Approximate values from a learned model for possibly hypothetical materials (not first-principles results):

At the ML-r2SCAN+rVV10 level, monolayer Bi2Te3 on Ni(111) shows an unrelaxed work of separation W$_{sep}$ of 1.48 J m-2.